crystal  symmetry  system  method  result
Sr$_2$ZnCl$_6$  Immm, no. 71  -  ML-r²SCAN  clamped-ion dielectric permittivity ε(∞) 2.96
YTiSi  I4/mmm, no. 139  (001)-oriented surface  ML-r²SCAN  γ$_{surf}$ 0.84 J/m2